Surrogate-model predictions

Se(10-10) on a DyCl3(001) substrate
functional: surrogate r²SCAN+rVV10
work of separation W_sep: 0.1 J m⁻²

Ti5Si3(0001) on a MgBr2(0001) substrate
functional: surrogate r²SCAN+rVV10
remark: this method failed a lab check: work of separation
work of separation W_sep: 0.5 J m⁻²

SrS2(112) on a Sr2TiO4(001) substrate
functional: surrogate r²SCAN+rVV10
work of separation W_sep: 0.6 J m⁻²

P-62m TaN(11-20) on R32 Ni3Se2(10-11)
functional: surrogate r²SCAN+rVV10
work of separation W_sep: 1 J m⁻²

Y2O3(110)/Nb(110) interface
functional: surrogate r²SCAN+rVV10
remark: this method failed a lab check: a work of adhesion's change between two substrates
work of separation W_sep: 1.7 J m⁻²

Ge(100) on a RbBr(100) substrate
functional: surrogate r²SCAN+rVV10
work of separation W_sep: 0.3 J m⁻²

Cmc21 WP2(010) on I4/mcm Mo5Si3(100)
functional: surrogate r²SCAN+rVV10
work of separation W_sep: 3.5 J m⁻²

P63/mmc Os(10-10) on P-6m2 WC(10-11)
functional: surrogate r²SCAN+rVV10
work of separation W_sep: 5.5 J m⁻²

Sb(0001) on a triclinic HfZrO4(001) [baddeleyite (001)] substrate
functional: surrogate r²SCAN+rVV10
remark: this method failed a lab check: work of separation
work of separation W_sep: 0.4 J m⁻²

Cr(110) on a Ta2Si(211) substrate
functional: surrogate r²SCAN+rVV10
work of separation W_sep: 4.3 J m⁻²

P63/mcm Ti5Si3(10-10) on Fd-3m MgIn2S4(100)
functional: surrogate r²SCAN+rVV10
remark: this method failed a lab check: work of separation
work of separation W_sep: 2.3 J m⁻²

MgTa2O6(100) on a cubic GaN(110) substrate
functional: surrogate r²SCAN+rVV10
work of separation W_sep: 3.3 J m⁻²

P-3m1 AgScSe2(10-10) on R-3m Bi2Te2Se(0001)
functional: surrogate r²SCAN+rVV10
work of separation W_sep: 0.3 J m⁻²

monoclinic BiVO4(010) on a SrO2(001) substrate
functional: surrogate r²SCAN+rVV10
work of separation W_sep: 0.8 J m⁻²

Ta2GaC(0001) on a CaHBr(001) substrate
functional: surrogate r²SCAN+rVV10
remark: this method failed a lab check: work of separation
work of separation W_sep: 0.3 J m⁻²

Pd(110) on a CuGaS2(101) substrate
functional: surrogate r²SCAN+rVV10
remark: this method failed a lab check: work of separation
work of separation W_sep: 2.2 J m⁻²

Pm-3m FeRh(100) on P42/mnm IrO2(110)
functional: surrogate r²SCAN+rVV10
work of separation W_sep: 4.5 J m⁻²

KDyS2(10-14) on a ZrCoBi(110) substrate
functional: surrogate r²SCAN+rVV10
work of separation W_sep: 1 J m⁻²

LiPd(0001) on a TiO2(100) (P42/mnm) substrate
functional: surrogate r²SCAN+rVV10
remark: this method failed a lab check: work of separation
work of separation W_sep: 2.2 J m⁻²

Pm-3m PrHg(110) on Fm-3m Li2Se(111)
functional: surrogate r²SCAN+rVV10
remark: this method failed a lab check: work of separation
work of separation W_sep: 0.7 J m⁻²

Rh(111) on a Ta2N(11-2-1) substrate
functional: surrogate r²SCAN+rVV10
work of separation W_sep: 5.2 J m⁻²

Be(0001) on a Mg2GeO4(111) substrate
functional: surrogate r²SCAN+rVV10
remark: this method failed a lab check: work of separation
work of separation W_sep: 2.1 J m⁻²

CoSi2(111)/Pb(001) interface
functional: surrogate r²SCAN+rVV10
remark: this method has passed no lab check, and failed one on pairs that react
work of separation W_sep: 1.7 J m⁻²

P6/mmm ZrB2(11-20) on P-3m1 SrMg2As2(10-11)
functional: surrogate r²SCAN+rVV10
remark: this method failed a lab check: work of separation
work of separation W_sep: 1.5 J m⁻²